Machine-learning estimates, not calculations

crystal & theory & remark & work of separation [J/m^2] \\
\hline
β-PbF$_2$(111) on cubic ZnSe(111)B & surrogate r2SCAN+rVV10 & - & 0.54 \\
cubic Ir(110) on L12 NbIr$_3$(100) & surrogate r2SCAN+rVV10 & - & 5.94 \\
hexagonal NbB$_2$(0001) on trigonal Ge$_2$As$_2$Te$_5$(0001) & surrogate r2SCAN+rVV10 & this method failed a lab check: work of separation & 2.14 \\
Im-3m Cr(110) on R-3m Sb2Te3(0001) & surrogate r2SCAN+rVV10 & this method failed a lab check: work of separation & 1.52 \\
P4/mmm FePd(001) on I-42d CuBSe2(101) & surrogate r2SCAN+rVV10 & this method failed a lab check: work of separation & 2.75 \\
P63/mmc PdTe(0001) on Pm-3m SrMg(100) & surrogate r2SCAN+rVV10 & - & 2.65 \\
Cd(0001)/Si-terminated Mo$_3$Si(110) & surrogate r2SCAN+rVV10 & this method has passed no lab check, and failed one on pairs that react & 1.44 \\
B2 YAg(100) on tetragonal YSi$_2$(001) & surrogate r2SCAN+rVV10 & - & 2.81 \\
hexagonal Be(10$\bar{1}$0) on tetragonal ZrS(001) & surrogate r2SCAN+rVV10 & - & 1.84 \\
orthorhombic W$_2$C(010) on rhombohedral RbLuS$_2$(10$\bar{1}$4) & surrogate r2SCAN+rVV10 & this method failed a lab check: work of separation & 1.39 \\
cubic Fe(110) on hexagonal BaAg$_5$(10$\bar{1}$0) & surrogate r2SCAN+rVV10 & - & 2.41 \\
I41md NbP(001) on Fm-3m VN(100) & surrogate r2SCAN+rVV10 & - & 3.21 \\
Td-TaIrTe$_4$(001) on δ-ZnCl$_2$(100) & surrogate r2SCAN+rVV10 & this method failed a lab check: work of separation & 0.37 \\
fluorite CaF$_2$(110) on cubic K$_2$Pt(110) & surrogate r2SCAN+rVV10 & - & 0.78 \\
hexagonal Zr$_5$Si$_3$(10$\bar{1}$1) on rhombohedral KErS$_2$(10$\bar{1}$4) & surrogate r2SCAN+rVV10 & this method failed a lab check: work of separation & 1.34 \\
P4/nmm HfSiS(001) on Fm-3m ThSe(100) & surrogate r2SCAN+rVV10 & - & 0.93 \\
tetragonal Nb$_5$Te$_4$(100) on cubic ZrC(100) & surrogate r2SCAN+rVV10 & - & 0.35 \\
β-ZrMo$_2$O$_8$(20$\bar{1}$) on trigonal MgBr$_2$(0001) & surrogate r2SCAN+rVV10 & - & 0.18 \\
Pm-3m TbZn(111) on P6/mmm ZrB2(0001) & surrogate r2SCAN+rVV10 & - & 3.9 \\
tetragonal MoSi$_2$(001) on cubic LaNi$_2$(100) & surrogate r2SCAN+rVV10 & - & 3.59 \\
L12 VIr$_3$(110) on TiO$_2$(101) [I4$_1$/amd] & surrogate r2SCAN+rVV10 & this method failed a lab check: work of separation & 2.15 \\
CsCl-type NdHg(111) on cubic LaMg$_2$(111) & surrogate r2SCAN+rVV10 & - & 1.82 \\
C15 YRh$_2$(110) on hexagonal Zn(0001) & surrogate r2SCAN+rVV10 & - & 3 \\
monoclinic Ga$_4$GeO$_8$(20$\bar{1}$) on tetragonal BaHI(001) & surrogate r2SCAN+rVV10 & - & 0.33 \\